Estimated by a model fitted to DFT

## Pm-3m ZrRu(110) on I4/mmm Ca4As2O(101)
ML-r2SCAN+rVV10 results
remark: this method failed a lab check: work of separation
separation work: 1.71 J/m^2

## Ni3Se2(10-11) (R32) on Th(111) (Fm-3m)
ML-r2SCAN+rVV10 results
separation work: 2.71 J/m^2